# Predictions of a model fitted to DFT (not calculations)

ML-r²SCAN run on V5Ge3 in I4/mcm, neutral Va_Ge defect, μ_Ge at the Ge-rich limit finished: ΔM_net = 0.01 Bohr magnetons